Estimates, from a fitted model

Columns: ML-estimated bulk modulus [GPa]; ML-estimated enthalpy of formation ΔH_f [eV/atom]
SbS [R-3m] 35.7 -0.26
HoS2 92 -1.95
HfSc2 67 -0.10
Ce6S4BrP3 68 -2.14
ZnNiP 128 -0.46
V2SiF6 63 -2.96
FeCo2 170 -0.06
Zr2AlN0.62Cl0.38 140 -1.20
Zn0.8Cu0.2SnO3 179 -1.82
Y6Sn2Pd3Se17 57 -1.30
Ti1.97Zr0.03FeC 167 -0.55
Ga9CrO12(BO3)2 161 -2.30
Ni0.0267Fe0.9667Ga0.3066 140 -0.13
Nd4Lu2O9 142 -3.78
MgTiF6 41.0 -3.71
SrBiSe3 43.0 -1.07